Estimates, from a fitted model

# ML-estimated Debye temperature [K]; ML-estimated energy of formation [eV/at.]; ML-estimated volume modulus [GPa]; ML-estimated shear modulus [gigapascals]; ML-estimated highest Raman-active frequency [cm⁻¹]
Na2Te2Mo2O = 190 -0.95 39.0 19 615
EuIn9Ni2 (P6/mmm) = 200 -0.29 62 30 208
YbCd2As2 = 220 -0.66 59 31 183
Zn3Pd2 = 330 -0.52 132 51 232
Cd0.02Ba0.98Ni2Ge2 = 250 -0.53 58 30 255
La5LiPb3 = 160 -0.68 48.4 23 232
TmRu3C = 390 -0.33 234 110 543
LaAl2Ni2 = 290 -0.56 87 35 318
TiIn2Co = 310 -0.24 109 55 260
AsI5 (C2/m) = 100 -0.06 9.3 5.2 241
Ir0.9In0.168Ga0.672Se = 260 -0.53 126 51 290
Rb0.02Cs0.98Cu0.97Sb2 = 170 -0.29 24.2 12 203
Cs2NiO2 = 160 -1.34 23.1 9 653
Cs(IrO3)2 = 280 -1.01 125 52 720
CsMgSb = 180 -0.69 19.9 13 252
Pb0.5Sn0.5Se0.3Te0.7 = 180 -0.37 42.6 23 56.9